Machine-learning estimates, not calculations

Within ML-estimated HSE06, Sb substituting for Si paired with Sc on the Si site in hafnon, HfSiO4 is found to have a complex binding energy for total charge 0 of 0.3 eV.

Within ML-estimated HSE06, the 1NN complex of Ga at a site normally held by N with the C-on-N substitution in BN [F-43m] is found to have a binding energy for all-neutral constituents of 2.25 eV.

Within ML-HSE06, P at an O site next to substitutional P on the Si sublattice in alpha-quartz SiO2 [P3221] is found to have a fixed-charge binding energy for P_O(-1) + P_Si(-1) → P_O–P_Si(-2) of 0.76 eV.

Within estimated HSE06, the S_O-F_i pair in α-Al2O3 is found to have a binding energy (Fermi level at mid-gap) of 0.43 eV.

The Si-on-Zn substitution immediately neighbouring F at a site normally held by O in wurtzite ZnO was studied in surrogate HSE06, where its binding energy (positive if they attract) (Fermi level at the valence band's top) equals -1.35 eV.

Within surrogate HSE06, Ni on C's site next to O on C's site in C [Fd-3m] is found to have a binding energy (positive if they attract) (Ni_C(0) + O_C(+1) → Ni_C–O_C(+1)) of 3.88 eV.

The Y_Zn substitutional defect with one Mg atom in place of a host Zn atom as its nearest neighbour in cubic ZnS was studied in estimated HSE06, where its pair binding energy (Mg_Zn(0) + Y_Zn(+1) → Mg_Zn–Y_Zn(+1)) equals 0.07 eV.

Within ML-predicted HSE06, a complex of substitutional Cd on the Hf sublattice and a C interstitial in monoclinic HfO2 is found to have a pair binding energy at total charge +2 of 3.02 eV.

The 1NN complex of Li at a site normally held by Si with B on the Si sublattice in β-Si3N4 was studied in ML-predicted HSE06, where its binding energy with the Fermi level at mid-gap equals -0.92 eV.

The first-neighbour pair formed by the Ga_B substitutional defect and substitutional As on the B site in zinc-blende BAs was studied in ML-predicted HSE06, where its binding energy at E_F = the valence band's top equals 0 eV.

Within ML-estimated HSE06, a nearest-neighbor pair of Ti replacing a Sc atom and Re on the Sc site in cubic Sc2O3 [Ia-3] is found to have a neutral binding energy of 0.35 eV.

Lu substituting for C in the first coordination shell of O at a site normally held by C in 3C-SiC [F-43m] was studied in ML-estimated HSE06, where its stabilization energy of the pair in Lu_C(0) + O_C(+2) → Lu_C–O_C(+2) equals 1.18 eV.

A complex of the I_N substitutional defect and the Ge_Ga substitutional defect at nearest-neighbour separation in wurtzite GaN [P63mc] was studied in ML-HSE06, where its binding energy (positive if they attract) (Fermi level at the conduction band's bottom) equals 0.36 eV.

Vanadium in an interstitial position paired with a titanium-on-indium substitution in cubic indium oxide was studied in ML-HSE, where its binding energy of the complex (> 0 is attractive) for Ti_In⁺ + vanadium_i³⁺ -> (Ti_In-vanadium_i)⁴⁺ equals -0.73 eV.

Hf on Zr's site next to interstitial Cu in monoclinic ZrO2 was studied in ML-HSE06, where its binding energy (positive if they attract) (between neutral defects) equals 0.05 eV.

Within surrogate HSE06, S on P's site next to interstitial O in zinc-blende InP [F-43m] is found to have a binding energy associated with S_P(+1) + O_i(0) → S_P–O_i(+1) of 0.14 eV.

The As_N-B_Al pair in w-AlN was studied in ML-estimated HSE06, where its binding energy (positive if they attract) (Fermi level at mid-gap) equals 1.19 eV.

Within ML-estimated HSE06, the Be-on-Ga substitution adjacent to Te occupying one P site in zinc-blende GaP is found to have an association energy for Be_Ga(-1) + Te_P(+1) → Be_Ga–Te_P(0) of 0.7 eV.

Interstitial K in the first coordination shell of Sc occupying one Mg site in rock-salt MgO was studied in ML-estimated HSE06, where its binding energy at E_F = mid-gap equals -0.42 eV.

Within ML-estimated HSE06, a H_i interstitial next to a Mn interstitial in cassiterite (SnO2) is found to have a complex binding energy for total charge +4 of -0.86 eV.

One Zr atom in place of a host Mo atom as a nearest neighbour of La at a site normally held by Mo in 2H-MoS2 [P63/mmc] was studied in ML-HSE06, where its fixed-charge binding energy (q = 0) equals 1.23 eV.

Within ML-estimated HSE06, the In_W-O_Se complex in bulk 2H-WSe2 is found to have a complex binding energy for total charge -2 of 0.4 eV.

Within ML-estimated HSE06, the first-neighbour pair formed by Zn on the Sr sublattice and the P_Ti substitutional defect in tetragonal SrTiO3 is found to have a binding energy (positive if they attract) (P_Ti(-1) + Zn_Sr(-2) → P_Ti–Zn_Sr(-3)) of 0.11 eV.

A complex of aluminum replacing a silicon atom and gold replacing a silicon atom in Si-I was studied in ML-HSE06, where its binding energy of the +1 complex equals 1.27 eV.

The W-on-Zr substitution adjacent to the Nb_Si substitutional defect in zircon (ZrSiO4) was studied in estimated HSE06, where its neutral-state association energy equals 0.64 eV.

Within estimated HSE06, a complex of an As_O substitution and Ga in place of one Ge atom in rutile GeO2 [P42/mnm] is found to have a binding energy (positive if they attract) (As_O(0) + Ga_Ge(-1) → As_O–Ga_Ge(-1)) of 0.05 eV.

Within surrogate HSE06, a nearest-neighbor pair of substitutional Zn on the Zr sublattice and Al on the Zr site in Hf0.5Zr0.5O2 in hafnia's polar orthorhombic form, with Hf and Zr in alternate (001) planes is found to have a binding energy (positive if they attract) (Al_Zr(0) + Zn_Zr(-1) → Al_Zr–Zn_Zr(-1)) of 1.21 eV.

Within ML-estimated HSE06, P on As's site next to W on Ga's site in zinc-blende GaAs is found to have a complex binding energy with E_F at the conduction band's bottom of 0.28 eV.

A complex of W occupying one Ti site and a single O vacancy at nearest-neighbour separation in anatase (TiO2) was studied in ML-predicted HSE06, where its defect-pair binding energy for W_Ti(0) + v_O(+2) → W_Ti–v_O(+2) equals 0.16 eV.

Within ML-estimated HSE06, the nearest-neighbour configuration of the Sn-on-In substitution and Hf at a site normally held by In in In0.5Ga0.5As, with In and Ga in alternate (001) planes (the real alloy is mostly random) is found to have a binding energy at E_F = the conduction band's bottom of -0.27 eV.

The Nb_Al substitutional defect and Zr on the Al sublattice on neighbouring sites in rhombohedral perovskite LaAlO3 was studied in surrogate HSE06, where its binding energy (attraction positive) for Nb_Al(+2) + Zr_Al(+1) → Nb_Al–Zr_Al(+3) equals -0.14 eV.

The Mo-on-Si substitution as a nearest neighbour of an interstitial Fe atom in sinoite (Si2N2O) was studied in ML-estimated HSE06, where its binding energy associated with Mo_Si(0) + Fe_i(+1) → Mo_Si–Fe_i(+1) equals 0.58 eV.